Crystal, Space group, Functional, Remark, Result
Mn2AuGa, "I4/mmm, No. 139", ML-r²SCAN, -, estimated energy band gap 0.00 eV
P6/mmm Li3N(10-10)/F-43m CdSe(110) heterostructure, -, ML-r²SCAN+rVV10 with HSE06 band edges, -, band offset VBM(Li3N) − VBM(CdSe) 1.02 eV
In0.5625Al0.25Ga0.1875As/GaSb0.75As0.25 heterojunction (substrate: InP(001)), -, ML-HSE06 + SOC, this method failed a lab check, band offset VBM(In0.5625Al0.25Ga0.1875As) − VBM(GaAs0.25Sb0.75) -0.77 eV
β-In0.5Ga1.5O3/β-Al1.5In0.5O3 on β-Ga2O3(−201), -, an ML model of a dielectric-dependent hybrid + SOC, this method failed a lab check, band offset CBM(β-Al1.5In0.5O3) − CBM(β-In0.5Ga1.5O3) 1.16 eV
a-In19.7Te9.7Al6.6Zn2.7O61.4, -, ML-r²SCAN+rVV10, a learned potential made the glass, Young modulus 89 GPa
WZnLaTa amorphous alloy (atomic ratio W:Zn:La:Ta = 50:22:20:8), -, ML-r²SCAN, a learned potential made the glass; the modulus is about 15% above a fully relaxed glass's, Young modulus 83 GPa
Si17H10F4N2, P-1, ML-HSE06, -, estimated energy band gap 2.15 eV
Ca4Ta6O19, "I23, No. 197", ML-r²SCAN+rVV10, -, E_f -3.25 eV per atom